Machine-learning estimates, not calculations

- zinc blende ZnSe, indium at the zinc position adjacent to a copper interstitial (In_Zn–Cu_i): ML-estimated HSE06 binding energy (In_Zn^1+ + Cu_i^1+ → (In_Zn-Cu_i)^2+, energy released on pairing) -0.31 eV
- MgO [Fm-3m], interstitial Cl next to interstitial K: ML-estimated HSE06 (remark: shallow levels aren't counted) E_CBM - E(2+/1+) 3.74 eV
- monoclinic ZrO2 [P21/c], Nb on Zr's site next to O on Zr's site: ML-predicted HSE06 (remark: shallow levels aren't counted) E_CBM - E(2-/3-) 1.13 eV
- wurtzite ZnO [P6_3mc], Sc_i diffusion, singly positive: ML-HSE06 migration barrier 0.96 eV
- zinc blende InP, barium at the indium position adjacent to nitrogen at the phosphorus position (Ba_In–N_P): ML-predicted HSE06 (remark: shallow levels aren't counted) E(0/1-) - E_VBM 0.29 eV
- quartz (SiO2) [P3_221], carbon at the oxygen position adjacent to interstitial oxygen (C_O–O_i): estimated HSE06 binding energy (C_O^1+ + O_i^0 → (C_O-O_i)^1+, energy released on pairing) 5.59 eV
- hexagonal La2O3, tungsten at the lanthanum position adjacent to interstitial oxygen (W_La–O_i): estimated HSE06 (remark: shallow levels aren't counted) E(1-/2-) - E_VBM 4.44 eV
- wurtzite AlN, barium at the aluminum position adjacent to tungsten at the aluminum position (Ba_Al–W_Al): surrogate HSE06 binding energy (p-type limit, EF = Ev, energy released on pairing) -0.76 eV